crystal & symmetry & system & theory & heat of solution ΔH$_{sol}$ from the pure element [eV] \\
\hline
Ag & P63/mmc & dilute Ir solute & ML-r2SCAN meta-GGA & 1.5 \\
Ru & No. 194 & single silver impurity atom & ML-r2SCAN meta-GGA & 2.0 \\